Machine-learning estimates, not calculations

{"compound": "film of rhombohedral Ni3Se2(10-11) on orthorhombic V3B4(110)", "method": "surrogate r2SCAN+rVV10", "work of interfacial separation [J m⁻²]": 2.55}
{"compound": "film of tetragonal Zr3GeO8(001) on MoSi2-type OsAl2(001)", "method": "surrogate r2SCAN+rVV10", "work of interfacial separation [J m⁻²]": 2.27}
{"compound": "film of CrB-type NiB(110) on tetragonal Sr2TiO4(001)", "method": "surrogate r2SCAN+rVV10", "remark": "this method failed a lab check: work of separation", "work of interfacial separation [J m⁻²]": 1.66}
{"compound": "NiAl(110) on top of B-terminated AlB2(0001)", "method": "surrogate r2SCAN+rVV10", "remark": "this method has passed no lab check, and failed one on pairs that react", "work of separation (WoS) [J m⁻²]": 3.17}
{"compound": "film of tetragonal TiAl(001) on hexagonal WC(11-20)", "method": "surrogate r2SCAN+rVV10", "work of interfacial separation [J m⁻²]": 5.71}
{"compound": "Fm-3m HgPo(100) on I-43d Cu15Si4(100)", "method": "surrogate r2SCAN+rVV10", "work of interfacial separation [J m⁻²]": 1.64}
{"compound": "film of α-Th(111) on fcc Pt(111)", "method": "surrogate r2SCAN+rVV10", "work of interfacial separation [J m⁻²]": 5.28}
{"compound": "Ta(110) on Bi2O3(−101) (bismite structure)", "method": "surrogate r2SCAN+rVV10", "remark": "this method failed a lab check: a work of adhesion's change between two substrates", "work of separation (WoS) [J m⁻²]": 2.68}
{"compound": "Al(001) on top of baddeleyite-structured HfO2(001)", "method": "surrogate r2SCAN+rVV10", "remark": "this method failed a lab check: a work of adhesion's change between two substrates", "work of separation (WoS) [J m⁻²]": 1.28}
{"compound": "Rh(111) on top of C-terminated WC(0001)", "method": "surrogate r2SCAN+rVV10", "remark": "this method has passed no lab check, and failed one on pairs that react", "work of separation (WoS) [J m⁻²]": 5.58}
{"compound": "film of hexagonal Ru(0001) on monoclinic TaSe3(001)", "method": "surrogate r2SCAN+rVV10", "work of interfacial separation [J m⁻²]": 2.14}
{"compound": "film of tetragonal Y2Ge2O7(001) on tetragonal Ba2PbO4(001)", "method": "surrogate r2SCAN+rVV10", "work of interfacial separation [J m⁻²]": 0.93}
{"compound": "Fm-3m ThN(100) on P21/m PbTi3O7(001)", "method": "surrogate r2SCAN+rVV10", "remark": "this method failed a lab check: work of separation", "work of interfacial separation [J m⁻²]": 2.49}
{"compound": "Y(0001) on top of NiSi(210)", "method": "surrogate r2SCAN+rVV10", "remark": "this method has passed no lab check, and failed one on pairs that react", "work of separation (WoS) [J m⁻²]": 3.32}
{"compound": "I-43m Ca4Al6O13(100) on I4/mmm Sr2ZnN2(001)", "method": "surrogate r2SCAN+rVV10", "work of interfacial separation [J m⁻²]": 1.46}
{"compound": "film of cubic CdTe(111)B on cubic K2Pt(111)", "method": "surrogate r2SCAN+rVV10", "work of interfacial separation [J m⁻²]": 0.79}